Surrogate-model predictions (not first-principles results):

Crystal & Symmetry & System & Method & Remark & Result \\
\hline
CrH12C8SeBr5 & P32 & Br vacancy & ML-hybrid DFT (HSE06) & further charges may be stable & charge-state transition level (+/0) referenced to the VBM 1.60 eV \\
Li(110) [Im-3m]/CuAlTe2(110) [I-42d] & - & - & ML-r2SCAN+rVV10 & this method failed a lab check & separation work 1.33 J m⁻² \\
tetragonal Li3AlP2 & P4_2/nmc & (102) face & ML-DFT (r2SCAN) & - & IP 4.07 eV \\
monoclinic CoGe3 & C2/m & - & ML-DFT (r2SCAN) & - & compression modulus 101 GPa \\
cubic Ba2NdFeO6 & Fm-3m & - & ML-r2SCAN+U and HSE06 & - & static dielectric constant 32.7 \\
triclinic SmH14C9S3N3O10 & P-1 & - & ML-r2SCAN+rVV10 & - & elastic shear modulus 10.8 GPa \\
tetragonal Y2Sb3ZnSi4 & P-4m2 & - & ML-DFT (r2SCAN) & - & elastic shear modulus 23.7 GPa \\
LaN(100) [Fm-3m]/SiO2(100) [I-42d], fit 3 & - & - & ML-r2SCAN+rVV10 & this method failed a lab check & separation work 2.20 J m⁻² \\
monoclinic Li5FeSi2O8 & C2 & - & ML-r2SCAN+U, with HSE06's ε∞ & - & static dielectric constant 7.0 \\
rhombohedral Ga2S3 & R-3c & sulfur vacancy (V_S) & ML-hybrid DFT (HSE06) & further charges may be stable & charge-state transition level (+/0) referenced to the VBM 1.51 eV \\
Tl–ZnS(001) interface & - & - & ML-DFT (r2SCAN) & - & interface energy 0.44 J m⁻² \\
Ca2AuF8 & Cm & - & ML-DFT (r2SCAN) & - & elastic shear modulus 24.4 GPa \\